Estimates from a network trained on simulations (not calculations):

[ML-r2SCAN] HfAlBO5 (110) in Cc, #9: E_surf = 1.19 J/m^2
[ML-HSE06 + spin-orbit coupling] Al0.3125Ga0.6875As/Al0.8125Ga0.1875As0.75Sb0.25 on InP(001) (remark: this method failed a lab check): band offset CBM(second layer) − CBM(first layer) = 0.30 eV
[ML-r²SCAN+rVV10] Mn2Se5 bilayer (remark: this method failed a lab check): W_sep = 0.406 J/m^2
[ML-r²SCAN with HSE06 band edges] BaS2O6F2 in P-3m1, #164, fluorine monovacancy (V_F) (remark: further charges may be stable): (0/-) thermodynamic transition level above the valence band edge = 4.14 eV
[ML-G0W0 with spin-orbit coupling] NbTlSrO4F2 in Pc, #7: predicted band gap Eg = 3.68 eV
[ML-r²SCAN+rVV10 with HSE06 band edges] δ-Ni2Si(001)/cubic C(110) interface (remark: this method failed a lab check): φBn = 4.34 eV
[ML-r2SCAN] RhZn35Ti17 in P1, #1: plasma energy ħω_p = 1.73 eV
[ML-HSE06 + spin-orbit coupling] InxAl1−xAs (x = 0.5)/InxGa1−xAs (x = 0.3125) heterojunction, pseudomorphic on InAs0.25P0.75(001) (remark: this method failed a lab check): band offset VBM(first layer) − VBM(second layer) = -0.37 eV
[ML-r²SCAN+rVV10] MgTi4Te8 in Pm (remark: without LO-TO splitting): ω_max(Γ) = 283 cm-1
[an ML model of a learned potential] La2O3-SiO2-Al2O3 glass (30.5 mol% La2O3 and 11.3 mol% Al2O3, balance SiO2): specific mass = 4.34 g/cc
[ML-r²SCAN+rVV10] P-3m1 SrZn2As2(10-11) on Fm-3m SrF2(111) (remark: this method failed a lab check): ideal work of separation = 0.51 J/m^2
[ML-HSE06 + spin-orbit coupling] AlxGa1−xSb (x = 0.875)/In0.25Al0.75As0.25Sb0.75 heterojunction, pseudomorphic on In0.5625Al0.4375As(001) (remark: this method failed a lab check): band offset VBM(first layer) − VBM(second layer) = 0.07 eV
[ML-HSE06 + spin-orbit coupling] Si1−xGex (x = 0.3125)/Si1−xGex (x = 0.375) heterojunction, pseudomorphic on Ge(001) (remark: this method failed a lab check): band offset VBM(first layer) − VBM(second layer) = -0.03 eV
[an ML model of a learned potential] Se72As16Si12 glass: specific mass = 3.77 g/cc
[ML-r²SCAN, quasi-harmonic to first order] HfC2 in I4/mmm: mean linear thermal expansion coefficient at 300 K from r2SCAN = 6.7 ppm/°C
[an ML model of a dielectric-dependent hybrid + spin-orbit coupling] La0.5Bi0.5YO3/SrTi0.25Ge0.75O3 on LaInO3(001) (remark: this method failed a lab check): band offset CBM(second layer) − CBM(first layer) = -1.44 eV